Machine-learning estimates, not calculations

Within surrogate r2SCAN+rVV10, a Pm-3m NbRh3 (100)/P-6m2 zirconium monotelluride (11-20) junction is found to have a work of separation W_sep of 3.06 J/m^2.
Cmcm YGe(001) on P4/mmm FePt(101) was studied in surrogate r2SCAN+rVV10, where its work of separation W_sep equals 2.58 J/m^2.